Neither calculated nor measured, every value below is a machine-learned model's estimate of what the named method would find. Some random noise has been added.

For SiGe, ordered as zinc blende (the real alloy is random) with one Sc atom in place of a host Ge atom sitting right next to substitutional O on the Ge site, ML-HSE06 gives the neutral binding energy (referenced to the two isolated neutral defects, positive if pairing is favoured) as about 3.3 eV.
The ML-r2SCAN value of the interface segregation energy (referenced to the dopant inside the semiconductor, negative if the best interface site attracts it) for the amorphous La2O3/Si(001) heterointerface hosting P on the Si sublattice (remark: an idealized interface; a learned potential made the glass) is -0.3 eV.
This section concerns a vacant site bordered by three Ga in substitutional positions in Ge (Fd-3m) with N at an interstitial site attached (remark: all defects neutral), whose stepwise interstitial binding energy in ML-HSE06 is 4.6 eV.
Based on ML-HSE06, the defect-pair binding energy (all species neutral, positive for attraction) for SiGe, ordered as zinc blende (the real alloy is random) with a single Fe atom replacing Si sitting right next to the Ca-on-Si substitution is estimated at 1.1 eV.
System: a pair of adjacent defects in monolayer MoS2 comprising Cu occupying one Mo site and the W adatom (remark: all defects neutral); functional: ML-HSE06; defect-pair binding energy: about 5.7 eV.
Our ML-HSE06 estimate of the binding energy (separated minus paired, all defects neutral) for the defect formed when the O vacancy captures a single Mo interstitial in quartz-type GeO2 is 2.4 eV.
In ML-r2SCAN, the work of separation associated with a film of Ag(001) on tetragonal zirconia-type ZrO2(101) with 1.3e15 atoms/cm² of Cl at the interface (remark: not checked against measurements) is 0.1 J/m2.
Modelling Al on a host lattice site located at the Si(001)/TiIr boundary (remark: an idealized interface) with ML-r2SCAN, one finds that the solute segregation energy (energy with the dopant at its preferred interface site less that with it in the semiconductor) is about -1.3 eV.
For a system consisting of a film of Al3Sc(111) on B-ended HfB2(0001) (aluminium diboride structure) with 9.1e14 Ti atoms per square centimetre at the interface (remark: this method has passed no lab check, and failed one on pairs that react), the ML-r2SCAN+rVV10 relaxed separation work is about 3.89 J/m².
For reference, the ML-r2SCAN dopant segregation energy for the SrSi (relaxed from COD 1538529)/Si(110) interface with one S atom in place of a host Si atom (remark: an idealized interface) is -2.2 eV.
Within the ML-HSE06 approximation, the defect-defect binding energy for an extra C atom between lattice sites paired with a single C atom replacing O at nearest-neighbour distance in In2O3 (remark: all defects neutral) takes the value 3.4 eV.
The ML-HSE06 result for the defect-pair binding energy (all species neutral, positive for attraction) of a defect pair in fluorite CeO2 with an extra Cr atom between lattice sites next to a single Li atom replacing Ce is 4.7 eV.
For the interface segregation energy (lowest-energy interface site minus semiconductor bulk site) of interstitial vanadium sitting between the Ti3Pt5 (relaxed from COD 1522192) film and the Si(111) surface (remark: an idealized interface), ML-r2SCAN yields -2.2 eV.
The pair binding strength (energy by which the neutral pair lies below its separate neutral constituents) for an adsorbed B atom as a nearest neighbour of a single Mo adatom in monolayer MoSe2, according to ML-HSE06, is 1.55 eV.
Question: For Au(001) in contact with W2B(101) (CuAl2 structure) across an interface containing F at a dose of 2.5e14 cm^-2 (remark: this method has passed no lab check, and failed one on pairs that react), what is the relaxed adhesion energy (work per area to split the interface, minimized over which surface keeps the impurity) in ML-r2SCAN+rVV10? Answer: about 2.45 J/m2.
With the ML-HSE06 functional, the neutral complex binding energy for the nearest-neighbour configuration of the Ta interstitial and Mo substituting for La in rhombohedral LaAlO3 works out to about 6.38 eV.
If you need the binding energy for substitutional F on the O site and one Au atom in place of a host Si atom in adjacent positions in the SiO2 lattice (remark: all defects neutral), ML-HSE06 gives 5.8 eV.
This section concerns Co at a site normally held by Mo with a single Sr atom replacing Mo as its nearest neighbour in bulk 2H-MoS2 (remark: all defects neutral), whose pair binding energy in ML-HSE06 is 0.9 eV.
